Surrogate-model predictions

Formula	Theory	Remark	Work of separation [J m-2]
A-type Nd2O3 (01-11)/orthorhombic GeSe (100) interface	ML-estimated r2SCAN+rVV10	-	0.62
rhombohedral LaCuO3 (10-14)/tetragonal Hf3Te2 (001) interface	ML-estimated r2SCAN+rVV10	-	1.37
Na(110) on MoB2(01−12) (rhombohedral MoB2 structure)	ML-estimated r2SCAN+rVV10	this method has passed no lab check, and failed one on pairs that react	1.63
cubic SrPd2 (110)/orthorhombic FeP2 (101) interface	ML-estimated r2SCAN+rVV10	this method failed a lab check: work of separation	2.55
P63/mmc NbSe2(0001) on P21/m TaSe3(10-1)	ML-estimated r2SCAN+rVV10	-	0.26
hexagonal Pm (0001)/hexagonal Sc2O2S (0001) interface	ML-estimated r2SCAN+rVV10	this method failed a lab check: work of separation	1.97
cubic LaH2 (110)/cubic ScPt (110) interface	ML-estimated r2SCAN+rVV10	-	1.39
C15 NdPt2 (110)/tetragonal Zr3Te (110) interface	ML-estimated r2SCAN+rVV10	-	4.16
hexagonal NbB2 (0001)/hexagonal PtSn (10-10) interface	ML-estimated r2SCAN+rVV10	-	3.23
Pm-3m ScAl3(110) on Pm-3m RuAl(110)	ML-estimated r2SCAN+rVV10	-	4.13
B2 HoRh (111)/A15 Nb3Te (111) interface	ML-estimated r2SCAN+rVV10	-	3.74
C15 ZrW2 (110)/cubic CoSi2 (110) interface	ML-estimated r2SCAN+rVV10	-	5.2
hexagonal CuScO2 (11-20)/cubic MgAl2O4 (100) interface	ML-estimated r2SCAN+rVV10	-	2.43
hexagonal PdTe (10-10)/C15 YNi2 (110) interface	ML-estimated r2SCAN+rVV10	-	2.67
fcc Ag (111)/trigonal SrZn2As2 (10-11) interface	ML-estimated r2SCAN+rVV10	this method failed a lab check: work of separation	1.02
tetragonal TiAl (110)/cubic SnF3 (100) interface	ML-estimated r2SCAN+rVV10	this method failed a lab check: work of separation	2.29
cubic SrPd2 (110)/cubic TiC (100) interface	ML-estimated r2SCAN+rVV10	-	2.21
Mg (0001) on Si3N4 (0001) (α-silicon nitride type)	ML-estimated r2SCAN+rVV10	this method failed its lab check	1.69
tetragonal TiH2 (101)/L12 NbIr3 (100) interface	ML-estimated r2SCAN+rVV10	-	4.35
WC-type MoP (0001)/tetragonal Mo3B2 (110) interface	ML-estimated r2SCAN+rVV10	-	6
Pm-3m TaIr3(110) on R3m MoS2(0001)	ML-estimated r2SCAN+rVV10	this method failed a lab check: work of separation	2.04
rhombohedral RbHoSe2 (11-20)/orthorhombic SrCaGe (001) interface	ML-estimated r2SCAN+rVV10	-	0.87
Ti (0001) on FeB-type TiSi (001)	ML-estimated r2SCAN+rVV10	this method has passed no lab check, and failed one on pairs that react	4.24
orthorhombic Pd2B (010)/δ-NbN (100) interface	ML-estimated r2SCAN+rVV10	-	1.86